Machine-learning estimates, not calculations

β-Co (110) on a zircon-type NbBO4 (110) substrate was studied in ML-predicted r²SCAN+rVV10 (remark: this method failed a lab check: work of separation), where its W_sep equals 1.57 J/m2.

Within ML-predicted r²SCAN+rVV10, Fd-3m LuIr2(111) on Pm-3m CoGa(111) is found to have a W_sep of 4.08 J/m2.

Within ML-predicted r²SCAN+rVV10, Pnnm PtGe2(110) on P-6m2 TaN(10-11) is found to have a W_sep of 3.11 J/m2.

Within ML-predicted r²SCAN+rVV10, cubic ScSe (100) on a kesterite-type Cu2ZnSnS4 (100) substrate (remark: this method failed a lab check: work of separation) is found to have a W_sep of 1.28 J/m2.